According to ML-r²SCAN+rVV10 with HSE06 band edges, monolayer BiOCl on Fe(110) (remark: this method failed a lab check) has a barrier height Φ_Bn of -0.40 eV.

At the ML-r²SCAN+rVV10 level, Ge2Sb2Te5(0001) on top of InNbO4(110) (remark: this method failed a lab check) shows a work of separation of 0.36 J m⁻².

According to ML-r²SCAN+rVV10, Y2C(10-14) on top of Rh(100), coincidence cell 3 (remark: this method failed a lab check) has a work of separation of 3.79 J m⁻².

At the ML-r2SCAN level, CaSc2PtSi3Ge2 [Cm] shows an unscreened plasma frequency of 3.35 eV.

At the ML-r2SCAN level, PdSb on GaSb(110) shows an interfacial energy σ of 0.53 J m⁻².

At the ML-r²SCAN with HSE06 band edges level, Hf-site Nb (NbHf) in HfSnO4 [Cmmm] (remark: further charges may be stable) shows a (−/0) acceptor level above the valence band of 4.22 eV.

According to ML-r2SCAN, amorphous Co72B15Y13 (remark: a learned potential made the glass) has a volumetric mass density of 7.44 g/cm^3.

According to ML-HSE06 + spin-orbit coupling, the interface of Ge0.40625Si0.59375 with Pd, pseudomorphic on Si(001) (remark: this method failed a lab check) has a barrier height for electrons going from Si0.59375Ge0.40625 to Pd of -0.10 eV.

At the ML-r²SCAN+rVV10 level, Pm-3m YB6(111) on Pm-3m TlCl(110) (remark: this method failed a lab check) shows a work of separation of 0.56 J m⁻².

At the ML-r²SCAN+rVV10 level, Ag4BrCl3 [Pmmm] shows a formation energy from the elements of -0.57 eV atom⁻¹.

At the ML-r2SCAN level, a neutral N vacancy (VN) in Li2B5C2N3 [C2] (N-rich chemical potentials) shows a formation energy E_f of 6.86 eV.

At the ML-r²SCAN+rVV10 with HSE06 band edges level, Fm-3m LaN(100) on I-42d CuGaSe2(110) shows a barrier height for holes going from LaN to CuGaSe2 of -0.15 eV.

According to ML-r²SCAN+rVV10, Na2RbPuI6 [R3] has a conduction-band effective mass of 35 m_0.

At the ML-r²SCAN+rVV10 with HSE06 band edges level, P4/nmm SrTiN2(001) on I4/mmm Bi2O2Se(101) shows a barrier height for holes going from SrTiN2 to Bi2O2Se of 0.52 eV.

At the ML-r²SCAN with HSE06's shift level, Zr–Si–Hf–O glass (24 at.% Zr, 5.3 at.% Si, 4 at.% Hf and 66.7 at.% O) (remark: a learned potential made the glass; this method failed a lab check) shows a predicted E_Tauc of 5.24 eV.

At the ML-r2SCAN level, Li3Sr2C6O6N6F [P6_3/m] shows a low-frequency dielectric constant of 8.4.

At the ML-r2SCAN level, Fe4GaAl3 [Pmmm] shows an unscreened plasma frequency of 2.63 eV.

At the ML-r2SCAN level, Pd8Au2Sn [C2/m] shows a G of 43.4 GPa.

According to an ML model of a dielectric-dependent hybrid + spin-orbit coupling, the interface of β-AlGaO3 with β-AlGa0.75In0.25O3, pseudomorphic on β-Al1.25Ga0.75O3(010) (remark: this method failed a lab check) has a barrier height for holes going from β-AlGaO3 to β-AlIn0.25Ga0.75O3 of 0.05 eV.

According to ML-r²SCAN+rVV10, Fm-3m KCl(110) on P21/c Ca3WO6(010) (remark: this method failed a lab check) has a work of separation of 0.71 J m⁻².

At the ML-r²SCAN+rVV10 with HSE06 band edges level, δ-NbN(100) on Zr3GeO8(001) (remark: this method failed a lab check) shows a barrier height Φ_Bn of 1.28 eV.

According to ML-r²SCAN with hybrid band edges, an a-AlGaO3/GaN gate stack (remark: a learned potential made the glass; this method failed a lab check) has a conduction band offset (AlGaO3 relative to GaN) of 1.33 eV.

At the ML-r2SCAN level, SrUO2(SeO3)2 [P-1] shows a conduction-band effective mass of 39 m_0.

At the ML-HSE06 + spin-orbit coupling level, the interface of InAs with Al0.625Ga0.375As0.0625Sb0.9375, pseudomorphic on GaAs0.0625Sb0.9375(001) (remark: this method failed a lab check) shows a barrier height for holes going from InAs to Al0.625Ga0.375As0.0625Sb0.9375 of -0.33 eV.

At the ML-r2SCAN level, the (111) surface of Pd3Ge [I4/mmm] shows a surface energy per unit area of 1.37 J m⁻².

According to ML-r2SCAN, FeGeN glass (atomic ratio Fe:Ge:N = 76:5:19) (remark: a learned potential made the glass) has a volumetric mass density of 7.26 g/cm^3.

According to ML-r²SCAN+D3, GaSiSeS glass (atomic ratio Ga:Si:Se:S = 19:21:31:29) (remark: a learned potential made the glass) has a ΔE_f of -0.51 eV atom⁻¹.

At the ML-r²SCAN+rVV10 level, Bi2S3(100) on top of LaInO3(100) (remark: this method failed a lab check) shows a work of separation of 0.70 J m⁻².

At the ML-r2SCAN level, SrMg19Ga5Ag3 [R3m] shows a ρ(300 K) of 25.7 μΩ-cm.

At the ML-r2SCAN level, InAgF4 [R-3] shows a hole mass of 15.2 m_0.

According to ML-r2SCAN, amorphous S88W8La4 oxide (remark: a learned potential made the glass) has an ε(0) of 7.04.

According to ML-HSE06, GaGeSiS glass (atomic ratio Ga:Ge:Si:S = 22:38:28:12) (remark: a learned potential made the glass) has a predicted E_g (without band tails) of 1.84 eV.